Machine-learning estimates, not calculations

wurtzite aluminum nitride, iron atom occupying an aluminum lattice site neighboring a sulfur atom occupying a nitrogen lattice site / ML-predicted HSE (remark: shallow levels aren't counted) / E(0/-) - E_VBM: 5.57 eV